Task: estimate the ML-r²SCAN result for Ge6Sm2Sr in No. 191.
Answer: bare intraband plasma frequency ħω_p 4.85 eV

Task: estimate the ML-r²SCAN result for Ga7Ni3 in No. 229.
Answer: bare intraband plasma frequency ħω_p 4.92 eV

Task: estimate the ML-r²SCAN result for BaCaSn2Zn2 in No. 164.
Answer: bare intraband plasma frequency ħω_p 1.65 eV

Q: What does ML-r²SCAN give for GeHf4PTe2 in No. 10?
A: The bare intraband plasma frequency ħω_p is 3.72 eV.

Q: What does ML-r²SCAN give for Ba2Ge4In4Zr in No. 71?
A: The bare intraband plasma frequency ħω_p is 3.23 eV.

Q: What does ML-r²SCAN give for Au14Ge7In3 in No. 225?
A: The bare intraband plasma frequency ħω_p is 3.92 eV.

Q: What does ML-r²SCAN give for AlCa8Fe2Sr2 in No. 162?
A: The bare intraband plasma frequency ħω_p is 1.93 eV.

Task: estimate the ML-r²SCAN result for Y3Ni5B2 in P4/mbm.
Answer: bare intraband plasma frequency ħω_p 3.14 eV

Q: What does ML-r²SCAN give for Pd8TiY3 in No. 160?
A: The bare intraband plasma frequency ħω_p is 2.83 eV.

Q: What does ML-r²SCAN give for C2Hf4RhZn in No. 187?
A: The bare intraband plasma frequency ħω_p is 3.63 eV.

Task: estimate the ML-r2SCAN+rVV10 result for AgBi in P63/mmc.
Answer: bare intraband plasma frequency ħω_p 8.01 eV

Q: What does ML-r²SCAN give for NiPd3Te in No. 139?
A: The bare intraband plasma frequency ħω_p is 3.72 eV.

Task: estimate the ML-r²SCAN result for NbVNiPd in P-6m2.
Answer: bare intraband plasma frequency ħω_p 4.03 eV

Q: What does ML-r²SCAN give for Co2PdTe4 in No. 227?
A: The bare intraband plasma frequency ħω_p is 2.79 eV.

Task: estimate the ML-r²SCAN result for GeLaTa in No. 65.
Answer: bare intraband plasma frequency ħω_p 3.13 eV

Q: What does ML-r²SCAN give for TcCGa2 in R-3?
A: The bare intraband plasma frequency ħω_p is 2.46 eV.

Q: What does ML-r²SCAN give for Ni7Zn5 in No. 10?
A: The bare intraband plasma frequency ħω_p is 4.52 eV.

Q: What does ML-r²SCAN give for LaPdCuAu in R3m?
A: The bare intraband plasma frequency ħω_p is 4.04 eV.

Task: estimate the ML-r²SCAN result for AgPtU3 in No. 63.
Answer: bare intraband plasma frequency ħω_p 2.02 eV

Q: What does ML-r²SCAN give for Ca4Pd4Pt5 in No. 87?
A: The bare intraband plasma frequency ħω_p is 2.98 eV.

Q: What does ML-r²SCAN give for Pd8Sc in No. 139?
A: The bare intraband plasma frequency ħω_p is 5.11 eV.

Q: What does ML-r²SCAN give for BNi6Th2 in No. 166?
A: The bare intraband plasma frequency ħω_p is 3.04 eV.

Task: estimate the ML-r²SCAN result for ScYZn in No. 12.
Answer: bare intraband plasma frequency ħω_p 2.31 eV

Task: estimate the ML-r²SCAN result for Cd9CeCu3Gd3 in No. 160.
Answer: bare intraband plasma frequency ħω_p 2.97 eV